Properties predicted by machine learning for real and hypothetical materials (not first-principles results):

Formula  Functional  Remark  Threshold voltage shift [V]
amorphous SiO2/HfO2 with an oxide layer of 75% V and 25% Be  ML-DFT (r2SCAN)  a learned potential made the glass; this method failed a lab check; the HfO2 is largely crystalline  -0.088
amorphous SiO2/HfO2 with an oxide layer of 50% In and 50% Mg  ML-DFT (r2SCAN)  a learned potential made the glass; this method failed a lab check; the HfO2 is largely crystalline  -0.270
stack with a mixed oxide of gallium (50%) and tin (50%) between amorphous SiO<sub>2</sub> and amorphous HfO<sub>2</sub>  ML-DFT (r2SCAN)  a learned potential made the glass; this method failed a lab check; the HfO2 is largely crystalline  0.045
amorphous SiO2/HfO2 with an oxide layer of W  ML-DFT (r2SCAN)  a learned potential made the glass; this method failed a lab check; the HfO2 is largely crystalline  -0.222
amorphous SiO2/HfO2 with an oxide layer of Ho, at 3.6×10¹⁴ cations/cm²  ML-DFT (r2SCAN)  a learned potential made the glass; this method failed a lab check; the HfO2 is largely crystalline  -0.340
stack with a mixed oxide of yttrium (75%) and niobium (25%) between amorphous SiO<sub>2</sub> and amorphous HfO<sub>2</sub>  ML-DFT (r2SCAN)  a learned potential made the glass; this method failed a lab check; the HfO2 is largely crystalline  -0.284
amorphous SiO2/HfO2 with an oxide layer of 50% Ta and 50% Ho, at 10.9×10¹⁴ cations/cm²  ML-DFT (r2SCAN)  a learned potential made the glass; this method failed a lab check; the HfO2 is largely crystalline  -0.149
a-SiO<sub>2</sub>/a-HfO<sub>2</sub> interface with GeO_x interlayer (Ge dose 3.6×10¹⁴ cm⁻²)  ML-DFT (r2SCAN)  a learned potential made the glass; this method failed a lab check; the HfO2 is largely crystalline  -0.060
stack with a mixed oxide of phosphorus (75%) and thorium (25%) between amorphous SiO<sub>2</sub> and amorphous HfO<sub>2</sub>  ML-DFT (r2SCAN)  a learned potential made the glass; this method failed a lab check; the HfO2 is largely crystalline  -0.512
a-SiO<sub>2</sub>/a-HfO<sub>2</sub> interface with ScO_x interlayer (Sc dose 3.6×10¹⁴ cm⁻²)  ML-DFT (r2SCAN)  a learned potential made the glass; this method failed a lab check; the HfO2 is largely crystalline  -0.118
amorphous SiO2/HfO2 with an oxide layer of 75% Ti and 25% Tb  ML-DFT (r2SCAN)  a learned potential made the glass; this method failed a lab check; the HfO2 is largely crystalline  -0.130
stack with a mixed oxide of promethium (75%) and lanthanum (25%) between amorphous SiO<sub>2</sub> and amorphous HfO<sub>2</sub>  ML-DFT (r2SCAN)  a learned potential made the glass; this method failed a lab check; the HfO2 is largely crystalline  -0.580
stack with a mixed oxide of germanium (75%) and lithium (25%) between amorphous SiO<sub>2</sub> and amorphous HfO<sub>2</sub>  ML-DFT (r2SCAN)  a learned potential made the glass; this method failed a lab check; the HfO2 is largely crystalline  -0.387
stack with a mixed oxide of niobium (75%) and uranium (25%) between amorphous SiO<sub>2</sub> and amorphous HfO<sub>2</sub>  ML-DFT (r2SCAN)  a learned potential made the glass; this method failed a lab check; the HfO2 is largely crystalline  -0.259
stack with a mixed oxide of beryllium (75%) and magnesium (25%) between amorphous SiO<sub>2</sub> and amorphous HfO<sub>2</sub>  ML-DFT (r2SCAN)  a learned potential made the glass; this method failed a lab check; the HfO2 is largely crystalline  -0.029
stack with a mixed oxide of silver (75%) and magnesium (25%) between amorphous SiO<sub>2</sub> and amorphous HfO<sub>2</sub>  ML-DFT (r2SCAN)  a learned potential made the glass; this method failed a lab check; the HfO2 is largely crystalline  -0.859